Crystal & Symmetry & System & Functional & Result \\
\hline
ordered BeSiSb₀.₅P₁.₅ & C2 & - & ML-r2SCAN & transverse sound velocity 4.52 km s⁻¹ \\
Li4Cu2MnTiO8 & P-1 & - & ML-r²SCAN+U & energy advantage of parallel spin alignment over the best alternative arrangement -10 meV per magnetic atom \\
In₂Au₄Y₃ & C2/m & - & ML-r2SCAN & interconnect figure of merit ρλ 17.8 ×10⁻¹⁶ Ω m² \\
Rh3AgSn2 & P-3m1 & - & ML-r2SCAN & ε2^inter(3 eV) 10.4 \\
Na₃Li₂H₅W₂Se₃O₁₅ & P2₁2₁2₁ & at T = 300 K & ML-r2SCAN & κL,c 0.84 W/mK \\
ZrW2O8 & C2/m & - & ML-r²SCAN+rVV10 & minimum phonon thermal conductivity 0.731 W/mK \\
Na2Cr2O7 & C2/m & - & ML-r2SCAN & phonon cut-off frequency ν_max 1105 cm^-1 \\
HoZnLaS₄ & Imma & - & ML-r2SCAN & atomization energy per atom with SOC 4.94 eV per atom \\